Estimates only: a machine-learned model predicted what each named method would give, and no value below is a calculation or measurement. Some random noise has been added.

The interface segregation energy (lowest-energy interface site minus semiconductor bulk site) obtained with ML-estimated r2SCAN for substitutional Bi at the plane of contact between IrSn2 (relaxed from COD 9009019) and Si(110) (remark: an idealized interface) is about -1.0 eV.
The value we adopt for the ML-estimated HSE06 neutral-pair binding energy (positive when the pair is more stable than its separate neutral parts) of the first-neighbour pair formed by the C_i defect and an empty P lattice site in GaP (F-43m) is about 4.71 eV.
In ML-estimated HSE06, the stepwise interstitial binding energy associated with a monovacancy with two Se substituted in its first shell in Ge with Zn at an interstitial site attached (remark: all defects neutral) is 3.43 eV.
With ML-estimated HSE06, the binding energy for Si occupying one Al site and vanadium on the Al sublattice on neighbouring sites in Al2O3 (R-3c) (remark: all defects neutral) is 0.85 eV.
System: S occupying one O site adjacent to S at an interstitial site in polar orthorhombic HfO2; functional: ML-estimated HSE06; pair stabilization energy (energy saved by combining two neutral defects into a neutral complex): 0.5 eV.
Note that the ML-estimated r2SCAN+rVV10 relaxed work of separation (cost per unit area of detaching the film, with the impurity on the more favourable face) for a layer of Pt(001) on a substrate of rutile-type TiO2(100) with 3.7e14 atoms/cm² of B sandwiched between them (remark: this method failed a lab check: a work of adhesion's change between two substrates) is 1.0 J/m².
The ML-estimated HSE06 pairing energy (isolated neutral defects minus neutral pair, positive if bound) for zinc-blende AlAs with Li at an interstitial site sitting right next to a single Zn atom replacing Al is about 2.1 eV.
[ML-estimated r2SCAN] The segregation energy (energy change on moving the dopant from inside the semiconductor to its most stable interface site) for an interface between Ni4B3 and Si(001) containing C at an interstitial site (remark: an idealized interface) is -2.5 eV.
Within ML-estimated HSE06, the neutral-pair binding energy for the H interstitial in the first coordination shell of the Ti interstitial in Si comes to 1.7 eV.
Applied to the 1NN complex of the Nb interstitial with the Ni_Al substitutional defect in α-Al2O3, ML-estimated HSE06 gives the pair stabilization energy (energy saved by combining two neutral defects into a neutral complex) as 5.1 eV.
For the binding energy for a single Sb atom replacing Ge next to substitutional Ru on the Ge site in germanium (remark: all defects neutral), the ML-estimated HSE06 value is 1.4 eV.
This section concerns Co(0001) bonded to TiO2-ended cubic perovskite-type SrTiO3(001) with 10.5 atoms/nm² of C in between (remark: this method failed a lab check: a work of adhesion's change between two substrates), whose relaxed interfacial work of separation in ML-estimated r2SCAN+rVV10 is about 0.9 J/m2.
